Machine-learning estimates, not calculations

surrogate r2SCAN+rVV10 predicts that Y(0001) on MoB(110) (α-MoB structure) (remark: this method has passed no lab check, and failed one on pairs that react) has an interfacial work of separation of 3.45 J/m².
surrogate r2SCAN+rVV10 predicts that hexagonal LaGa2(10-11) grown on tetragonal TiAlN2(001) [rock salt (100)] has an interfacial work of separation of 1.74 J/m².
surrogate r2SCAN+rVV10 gives P63/mmc Os(0001) on Pnma PdGe(111) an interfacial work of separation of 3.55 J/m².
surrogate r2SCAN+rVV10 predicts that Bi(0001) in contact with Nb-terminated Nb2AlC(0001) (remark: this method has passed no lab check, and failed one on pairs that react) has an interfacial work of separation of 2.13 J/m².
surrogate r2SCAN+rVV10 gives antifluorite Rh2P(100) grown on tetragonal Cr5B3(101) an interfacial work of separation of 5.45 J/m².
surrogate r2SCAN+rVV10 predicts that Cmcm Ca3VN3(100) on P42/nmc HfO2(001) has an interfacial work of separation of 1.49 J/m².
surrogate r2SCAN+rVV10 predicts that I41/amd TiO2(101) on P4/nmm TmOI(001) has an interfacial work of separation of 0.22 J/m².
surrogate r2SCAN+rVV10 predicts that cubic Tl2PtCl6(111) grown on rhombohedral RbTmS2(0001) has an interfacial work of separation of 0.45 J/m².